Estimated by a model fitted to DFT

A complex of substitutional Al on the Sc site and substitutional Sn on the Sc site in cubic O₃Sc₂ was studied in ML-estimated HSE (remark: shallow levels aren't counted), where its transition level above valence band (+2/+1) equals 0.27 eV.
Within surrogate HSE, a complex of Ge at a substitutional site and Cr in an interstitial position in cubic diamond (C) (remark: shallow levels aren't counted) is found to have a transition level above valence band (+1/0) of 3.57 eV.
Within estimated HSE, La on Al's site next to Re on Al's site in zinc-blende AlAs (F-43m) (remark: shallow levels aren't counted) is found to have a transition level above valence band (+1/0) of 1.02 eV.
A complex of substitutional Mg on the Si site and Cr in an interstitial position in 4H-CSi was studied in ML-estimated HSE (remark: shallow levels aren't counted), where its transition level above valence band (0/-1) equals 2.06 eV.
A complex of substitutional Cd on the Hf site and substitutional Y on the Zr site in ordered Hf₀.₅Zr₀.₅O₂ (No. 7) (an ordered alloy) was studied in ML-estimated HSE (remark: shallow levels aren't counted), where its transition level above valence band (-1/-3) equals 1.37 eV.
A complex of substitutional B on the La site and a native O interstitial in hexagonal La₂O₃ (No. 164) was studied in ML-estimated HSE (remark: shallow levels aren't counted), where its transition level above valence band (-2/-4) equals 4.89 eV.
Within ML-predicted HSE, a complex of substitutional Ba on the W site and substitutional N on the Se site in 2H-Se₂W (remark: shallow levels aren't counted) is found to have a transition level above valence band (-2/-3) of 1.36 eV.
F on O's site next to interstitial N in monoclinic ZrO2 (P21/c) was studied in ML-HSE (remark: shallow levels aren't counted), where its transition level above valence band (+3/+2) equals 1.85 eV.
A complex of substitutional C on the N site and substitutional C on the Si site in beta-N₄Si₃ was studied in ML-predicted HSE (remark: shallow levels aren't counted), where its transition level above valence band (+1/0) equals 1.88 eV.
Within ML-HSE, a complex of substitutional Ca on the Ga site and a native O interstitial in GaInO₄Zn (No. 10) (an ordered alloy) (remark: shallow levels aren't counted) is found to have a transition level above valence band (+1/0) of 0.46 eV.
A complex of substitutional Ti on the Ga site and Co in an interstitial position in β-Ga₂O₃ was studied in ML-HSE (remark: shallow levels aren't counted), where its transition level above valence band (+3/+2) equals 2.06 eV.
A complex of substitutional As on the In site and substitutional Mo on the In site in zinc blende InP (No. 216) was studied in ML-estimated HSE (remark: shallow levels aren't counted), where its transition level above valence band (+1/0) equals 1.13 eV.
A complex of substitutional Sr on the Si site and K in an interstitial position in low quartz (O₂Si) was studied in surrogate HSE (remark: shallow levels aren't counted), where its transition level above valence band (+1/0) equals 1.87 eV.
Ca on Al's site next to O on Al's site in alpha-Al2O3 (R-3c) was studied in ML-HSE (remark: shallow levels aren't counted), where its transition level above valence band (+3/+2) equals 0.11 eV.
A complex of substitutional Be on the La site and Fe in an interstitial position in rhombohedral perovskite AlLaO₃ was studied in ML-estimated HSE (remark: shallow levels aren't counted), where its transition level above valence band (-1/-2) equals 5.01 eV.
A complex of Li in an interstitial position and Na in an interstitial position in diamond cubic Si (No. 227) was studied in ML-estimated HSE (remark: shallow levels aren't counted), where its transition level above valence band (+2/0) equals 0.98 eV.
Within ML-HSE, Cu on Hf's site next to Y on Hf's site in monoclinic HfO2 (P21/c) (remark: shallow levels aren't counted) is found to have a transition level above valence band (-2/-3) of 2.32 eV.
A complex of substitutional Mo on the B site and substitutional Nb on the B site in cubic BN was studied in ML-HSE (remark: shallow levels aren't counted), where its transition level above valence band (+4/+3) equals 1 eV.
Within surrogate HSE, a complex of substitutional Zn on the Ge site and Cr in an interstitial position in hexagonal GeO₂ (remark: shallow levels aren't counted) is found to have a transition level above valence band (0/-1) of 4.43 eV.
Within surrogate HSE, a complex of F in an interstitial position and Mn in an interstitial position in zinc blende Si₀.₅Ge₀.₅ (an ordered alloy) (remark: shallow levels aren't counted) is found to have a transition level above valence band (+1/0) of 0.5 eV.
A complex of substitutional Mo on the Hf site and substitutional Ti on the Hf site in zircon-type HfO₄Si was studied in estimated HSE (remark: shallow levels aren't counted), where its transition level above valence band (-3/-4) equals 6.96 eV.
Within ML-estimated HSE, a complex of Be in an interstitial position and H in an interstitial position in anatase O₂Ti (No. 141) (remark: shallow levels aren't counted) is found to have a transition level above valence band (+3/+1) of 3.65 eV.
C on Y's site next to Lu on Y's site in cubic Y2O3 (Ia-3) was studied in ML-predicted HSE (remark: shallow levels aren't counted), where its transition level above valence band (+2/+1) equals 0.77 eV.
Within ML-estimated HSE, a complex of N at a substitutional site and vanadium in an interstitial position in diamond-cubic Ge (remark: shallow levels aren't counted) is found to have a transition level above valence band (+1/0) of 0.25 eV.